Machine-learning estimates, not calculations

compound  functional  remark  separation work [J m⁻²]
NbAu2(10-10)/Nb2O5(100) interface  surrogate r2SCAN+rVV10  this method failed a lab check: work of separation  2.76